Values estimated by a neural network for materials that may not exist:

ML-DFT (r2SCAN) run on a-Y0.68Si0.32O1.11N0.37 (remark: a learned potential made the glass) finished: predicted gap with tail states = 3.33 eV
ML-r2SCAN+rVV10 with HSE06 band edges run on SbAs (F-43m), Sb on As's site (remark: further charges may be stable) finished: transition level above valence band (+1/0) = 0.02 eV